Learned estimates of DFT results for possibly hypothetical materials (not simulated directly)

Within ML-r2SCAN+rVV10, C15H6MgN7S (Pmn21) is found to have an energy separation ΔE to the next valence band of 0.00 eV.

tetragonal Ca2ZrF8 (I-42m, #121) was studied in ML-r²SCAN, where its energy separation ΔE to the next valence band equals 0.01 eV.

Within ML-r2SCAN+rVV10, trigonal RbAgPtBr6 (P312, #149) is found to have an energy separation ΔE to the next valence band of 0.00 eV.

Na2ThZrCu2Se6 (Cmcm) was studied in ML-r²SCAN, where its energy separation ΔE to the next valence band equals 0.03 eV.

rhombohedral NaBaSc(AlO3)2 (R-3, #148) was studied in ML-r²SCAN, where its energy separation ΔE to the next valence band equals 0.01 eV.

Within ML-r2SCAN+rVV10, orthorhombic AlSI (Pca21, #29) is found to have an energy separation ΔE to the next valence band of 0.02 eV.

Ba2TiSe4 (P21/m) was studied in ML-r2SCAN+rVV10, where its energy separation ΔE to the next valence band equals 0.02 eV.

orthorhombic InGaAlSb3 (Imm2, #44) was studied in ML-r2SCAN+rVV10, where its energy separation ΔE to the next valence band equals 0.00 eV.

tetragonal Li2SrSiSe4 (I-42m, #121) was studied in ML-r2SCAN+rVV10, where its energy separation ΔE to the next valence band equals 0.52 eV.

Within ML-r²SCAN, triclinic VO2(IO3) (P1, #1) is found to have an energy separation ΔE to the next valence band of 0.18 eV.

Within ML-r2SCAN+rVV10, orthorhombic LiNdMgSe3 (Cmcm, #63) is found to have an energy separation ΔE to the next valence band of 0.05 eV.

B9H9RuO3 (Pmm2) was studied in ML-r2SCAN+rVV10, where its energy separation ΔE to the next valence band equals 0.00 eV.